Estimates, from a fitted model

For each compound: ML-estimated volume per atom [Å³]; ML-estimated bulk modulus [GPa]; ML-estimated heat of formation [eV/atom]
Ca5Ti0.8Hf1.2N6 = 15.52, 103, -1.44
SrH2I2O = 23.2, 19.4, -1.52
NaAsTeS = 26.5, 22.3, -0.54
Ag3Fe3P4H2O17 = 11.22, 91, -1.84
orthorhombic Er4Co13C4 (space group Cmmm, no. 65) = 12.16, 171, -0.32
Al2BiAs = 26.6, 63, -0.30
CdSbMo2Se6Cl25 = 28.2, 10.5, -0.71
HoO6SbSr2 (space group P21/c) = 14.00, 146, -3.04
Li6YbGa3O9 = 10.51, 97, -2.51
TbMgPd4 = 17.04, 128, -0.76
Cs3MnH8O3F3 = 14.85, 18.8, -1.54
NiAs2H4C2S4 = 16.45, 14.5, -0.04
Tb5As3 = 24.8, 77, -1.36
TbB2Ir3 = 13.24, 271, -0.66
LiKB2O4 = 11.67, 42.2, -2.60
H12Au2C6Se3O6 = 12.50, 12.1, -0.36
Si7H6SBrClO4 = 17.49, 15.1, -0.94
Ne0.25Eu0.75 = 39.9, 12.9, -0.44
C2CdH12Na2O14P4 = 10.44, 27.8, -1.46
Hg2V2H4O9 = 11.48, 47.4, -1.41
Ba3B3Pb2BrO9 = 16.81, 54, -2.57
Se3As2SO2F12 = 16.52, 12.6, -1.74
Sb3Fe20Al6 = 13.14, 125, -0.13
Sr2BeAs2 = 25.3, 49.7, -1.02
KCe2NbO6 = 15.03, 91, -3.32
Ce6Gd23C = 32.4, 35.3, -0.14
Cr3H3S = 9.32, 84, -0.24
AgAlAs2Se6 = 24.6, 28.4, -0.35
CuSeBr = 24.3, 26.6, -0.34
Cs4BeP2 = 39.6, 15.7, -0.51
Ni8Ca3BrO25 = 12.73, 71, -1.17
CeSeHO5 = 13.26, 61, -2.00